crystal	space group	case	theory	remark	result
a-(Al2O3)0.46(SrO)0.336(SiO2)0.204	-	-	ML-r2SCAN+rVV10	a learned potential made the glass	modulus of elasticity in tension 92 GPa
CoZnGa(010) surface	No. 47	-	an ML model of the study of adsorption in HSE06 (starting from r2SCAN's structures)	-	energy of adsorption of H2O from the Heyd–Scuseria–Ernzerhof (HSE06) functional -0.43 eV
two-layer In2Te5	-	-	ML-r2SCAN+rVV10	this method failed a lab check	work of separation W_sep 0.283 J/m²
Y2CSb(10-10) surface	No. 194	-	ML-RPBE	-	E_ads(C) from RPBE 2.49 eV
AlAs0.1875Sb0.8125/AlSb heterojunction, (110) orientation, at the in-plane lattice constant of AlAs0.25Sb0.75	-	-	ML-HSE06+SOC	this method failed a lab check	conduction band offset (AlSb relative to AlAs0.1875Sb0.8125) -0.03 eV
amorphous gallium zirconium zinc oxide (Ga0.59Zr0.33Zn0.08O1.625)	-	-	ML-r2SCAN+rVV10	a learned potential made the glass	modulus of elasticity in tension 118 GPa
SrNpTiO6	P-31c	-	ML-r2SCAN+U and HSE06	-	electronic part of the relative permittivity (εel) 3.99
BaSr2In2O8	No. 12	-	ML-r2SCAN+U	-	shear modulus G 32.3 GPa
ordered In0.875Al0.125As	No. 216	substitutional Zn impurity at the In site, at the chemical potential limit most favorable to the defect	ML-r2SCAN+rVV10 with HSE06 band edges	further charges may be stable	defect formation energy E^f for a mid-gap Fermi level 0.25 eV
MnCo2ZnN	P4/mmm	-	ML-DFT-r2SCAN	-	estimated electronic band gap 0.00 eV
Y3Ga(101) surface	No. 58	-	ML-DFT-r2SCAN	-	vacuum work function 3.12 eV
VB2 on InAs(110)	-	-	ML-DFT-r2SCAN	-	specific interface energy γi 1.75 J/m²
BaY on amorphous ZrO2	-	-	ML-DFT-r2SCAN	a learned potential made the glass	work of separation W_sep without relaxation 3.31 J/m²
amorphous Al-Ba-O (cation ratio Al:Ba = 77:23)	-	-	ML-r2SCAN+rVV10	a learned potential made the glass	modulus of elasticity in tension 88 GPa
two-layer Nb2SiTe4	-	-	ML-r2SCAN+rVV10	this method failed a lab check	work of separation W_sep 0.327 J/m²
FeSi2(110) with a BeF2(10-10) overlayer	-	-	ML-r2SCAN+rVV10	this method failed a lab check	W_sep 1.02 J/m²